crystal; functional; remark; electron barrier from the first layer into the second [eV]
Al0.125Ga0.875As0.75Sb0.25/In0.625Al0.375As on In0.625Al0.375As(001); ML-HSE06 with spin–orbit coupling; this method failed a lab check; 0.0
InAs0.8125Sb0.1875/In0.25Al0.25Ga0.5Sb on Hg0.125Mg0.875Se(001); ML-HSE06 with spin–orbit coupling; this method failed a lab check; 1.0